amorphous Hf66Si29Ga5 oxynitride with 21% N; ML-r2SCAN+rVV10 (remark: a learned potential made the glass); Young's modulus 136 GPa
glassy Si0.61B0.21Al0.18O1.16N0.43; ML-r2SCAN+rVV10 (remark: a learned potential made the glass); Young's modulus 102 GPa
glassy MgO-SnO2-ZrO2 (25 mol% SnO2 and 8 mol% ZrO2, balance MgO); ML-r2SCAN+rVV10 (remark: a learned potential made the glass); Young's modulus 132 GPa
glassy In2O3-WO3-P2O5 (31.9 mol% WO3 and 15.1 mol% P2O5, balance In2O3); ML-r2SCAN+rVV10 (remark: a learned potential made the glass); Young's modulus 76 GPa
glassy TiO2-HfO2-Al2O3 (26.7 mol% HfO2 and 11.1 mol% Al2O3, balance TiO2); ML-r2SCAN+rVV10 (remark: a learned potential made the glass); Young's modulus 137 GPa
glassy Al2O3-B2O3-TiO2-GeO2 (20.9 mol% TiO2, 17.4 mol% B2O3 and 5.2 mol% GeO2, balance Al2O3); ML-r2SCAN+rVV10 (remark: a learned potential made the glass); Young's modulus 130 GPa
glassy Ta53Si47; ML-r2SCAN+rVV10 (remark: a learned potential made the glass); Young's modulus 198 GPa
amorphous Li58W42 oxide; ML-r2SCAN+rVV10 (remark: a learned potential made the glass); Young's modulus 49.8 GPa
glassy Al2O3-SiO2-HfO2 (18.8 mol% SiO2 and 10.3 mol% HfO2, balance Al2O3); ML-r2SCAN+rVV10 (remark: a learned potential made the glass); Young's modulus 150 GPa
glassy Se70Si21Ba9; ML-r2SCAN+rVV10 (remark: a learned potential made the glass); Young's modulus 14.4 GPa
amorphous Si68H26N6 at 2.162 g/cm³; ML-r2SCAN+rVV10 (remark: a learned potential made the glass); Young's modulus 87 GPa
a-Co36Fe33P31; ML-r²SCAN (remark: a learned potential made the glass; the modulus is about 15% above a fully relaxed glass's); Young's modulus 167 GPa
glassy Ti0.6C0.4 (ρ = 2.547 g/cm³); ML-r2SCAN+rVV10 (remark: a learned potential made the glass); Young's modulus 232 GPa
glassy HfO2-Al2O3-Ta2O5-Sc2O3 (20 mol% Al2O3, 14.5 mol% Ta2O5 and 3.4 mol% Sc2O3, balance HfO2); ML-r2SCAN+rVV10 (remark: a learned potential made the glass); Young's modulus 138 GPa
glassy Se59Ti18Mg13Sb10; ML-r2SCAN+rVV10 (remark: a learned potential made the glass); Young's modulus 36.8 GPa
amorphous Co74Mo7B19; ML-r²SCAN (remark: a learned potential made the glass; the modulus is about 15% above a fully relaxed glass's); Young's modulus 181 GPa
amorphous Ge19Se53Te28; ML-r2SCAN+rVV10 (remark: a learned potential made the glass); Young's modulus 15.4 GPa
a-Co58Ti19Ga12Al11; ML-r²SCAN (remark: a learned potential made the glass; the modulus is about 15% above a fully relaxed glass's); Young's modulus 144 GPa
amorphous Si75Hf25 oxide; ML-r2SCAN+rVV10 (remark: a learned potential made the glass); Young's modulus 71 GPa
glassy Ge71Zr15Si14; ML-r2SCAN+rVV10 (remark: a learned potential made the glass); Young's modulus 92 GPa
glassy Y2O3-Nb2O5-Ga2O3 (32 mol% Nb2O5 and 24 mol% Ga2O3, balance Y2O3); ML-r2SCAN+rVV10 (remark: a learned potential made the glass); Young's modulus 103 GPa
glassy N92Ta8; ML-r²SCAN (remark: a learned potential made the glass; the modulus is about 15% above a fully relaxed glass's); Young's modulus 49.2 GPa
glassy Al0.76Hf0.24O0.68N0.63; ML-r2SCAN+rVV10 (remark: a learned potential made the glass); Young's modulus 181 GPa
melt-quenched amorphous GeMgBAlOxNy (Ge:Mg:B:Al = 35:25:21:19, O:N = 39:61); ML-r2SCAN+rVV10 (remark: a learned potential made the glass); Young's modulus 132 GPa
a-Bi87C13 (ρ = 2.203 g/cm³); ML-r2SCAN+rVV10 (remark: a learned potential made the glass); Young's modulus 37.7 GPa
glassy HfO2-Lu2O3-SiO2-Bi2O3 (22.2 mol% SiO2, 14.8 mol% Lu2O3 and 8.6 mol% Bi2O3, balance HfO2); ML-r2SCAN+rVV10 (remark: a learned potential made the glass); Young's modulus 105 GPa
amorphous In86Sn10Mg4 oxide; ML-r2SCAN+rVV10 (remark: a learned potential made the glass); Young's modulus 112 GPa
glassy Se86Si14; ML-r2SCAN+rVV10 (remark: a learned potential made the glass); Young's modulus 11.4 GPa
glassy C0.64H0.36 (ρ = 1.626 g/cm³); ML-r2SCAN+rVV10 (remark: a learned potential made the glass); Young's modulus 83 GPa
amorphous Fe63P22Hf15; ML-r²SCAN (remark: a learned potential made the glass; the modulus is about 15% above a fully relaxed glass's); Young's modulus 143 GPa
glassy Al2O3-La2O3-ZrO2-HfO2 (25.5 mol% Al2O3, 23.4 mol% HfO2 and 20.4 mol% La2O3, balance ZrO2); ML-r2SCAN+rVV10 (remark: a learned potential made the glass); Young's modulus 116 GPa
amorphous Cu67Au17La16; ML-r²SCAN (remark: a learned potential made the glass; the modulus is about 15% above a fully relaxed glass's); Young's modulus 61 GPa